Surrogate-model predictions for possibly hypothetical materials.

Q: What does ML-HSE give for SnDy14CaS24 in R3 (remark: 4f levels left out)?
A: The predicted band gap is 2.0 eV.

Task: estimate the ML-HSE result for PuBi2O6 in Pnnm.
Answer: predicted band gap 2.3 eV

Q: What does ML-HSE give for TlCu2H14C15O7 in Cm?
A: The predicted band gap is 3.5 eV.

Task: estimate the ML-HSE result for In5As3Se3 in Pmm2.
Answer: predicted band gap 0.8 eV

Task: estimate the ML-HSE result for CsBS2 in R-3c.
Answer: predicted band gap 3.9 eV

Task: estimate the ML-HSE06 with spin-orbit coupling result for Sb2S in R-3m.
Answer: predicted band gap 0.0 eV

Q: What does ML-HSE give for TiTe4 in P4mm?
A: The predicted band gap is 0.0 eV.

Q: What does ML-HSE give for AgPd6Sc in P4/nmm?
A: The predicted band gap is 0.0 eV.

Q: What does ML-HSE give for Bi4Pb5Ge2Te13 in Cmmm?
A: The predicted band gap is 0.7 eV.

Q: What does ML-HSE give for Ag8Hf3SnP8O32 in P2_1?
A: The predicted band gap is 3.8 eV.

Q: What does ML-HSE give for FeMoS2 in R3m?
A: The predicted band gap is 0.6 eV.

Task: estimate the ML-HSEsol result for AgGeSbS3 in Cc.
Answer: predicted band gap 1.9 eV

Task: estimate the ML-HSE06+D3 result for GeS in C2/m.
Answer: predicted band gap 0.6 eV

Q: What does ML-HSE give for ZrTa4NiC2S6 in P3m1?
A: The predicted band gap is 0.0 eV.

Q: What does ML-HSE give for Ta3CoLa12O28 in P1?
A: The predicted band gap is 1.9 eV.

Task: estimate the ML-HSE result for PoSc7Cr8O32 in P1.
Answer: predicted band gap 1.6 eV